The numbers that follow are not calculations or measurements: all are machine-learned estimates of what the specified method would give. Some random noise has been added.

The estimated HSE06 hybrid DFT data give the binding energy (> 0 is attractive) for neutral pair from neutral constituents for a fluorine-on-arsenic substitution adjacent to a sodium-on-aluminum substitution (FAs–NaAl) in B3 AlAs as 3.6 eV.
As for N on As's site next to interstitial O in cubic BAs (F-43m), the binding energy (positive if they attract) (between neutral defects) with estimated HSE06 hybrid DFT comes out at 1.5 eV.
In this work, the complex binding energy (positive = bound) for neutral defects for an interstitial ruthenium atom neighboring an interstitial hydrogen atom (Ru_{i}–H_{i}) in θ-alumina at the estimated HSE06 hybrid DFT level is 1.7 eV.
Estimated binding energy (positive if they attract) (between neutral defects) for the scandium–chromium complex (Sc_i–Cr_Ga) in gallium arsenide (GaAs) (estimated HSE06 hybrid DFT): 1.1 eV.
System: a complex of an interstitial Cl atom and Se on the O site in beta-Ga2O3 (C2/m); functional: estimated HSE06 hybrid DFT; binding energy (positive if they attract) (between neutral defects): -0.39 eV.
Estimated HSE06 hybrid DFT pairing energy (neutral defects, positive if bound) for a complex of a substitutional Bi impurity at the Zn site and a substitutional Cl impurity at the Se site in cubic ZnSe: about 1.4 eV.
Note that the estimated HSE06 hybrid DFT pairing energy (neutral pair from neutral constituents, positive = bound) for Se on O's site next to Si on O's site in α-Al2O3 (R-3c) is 0.5 eV.
Estimated HSE06 hybrid DFT defect binding energy (pair and separate parts all uncharged, positive means bound) for the nearest-neighbour pair of one Ag atom in place of a host W atom and Sb occupying one S site in ML tungsten disulfide: 1.04 eV.
System: a complex of a Te-on-O substitution and an interstitial Cr atom in HfO2 (Pca2_1); functional: estimated HSE06 hybrid DFT; association energy (neutral pair from neutral constituents, positive means attraction): 0.48 eV.
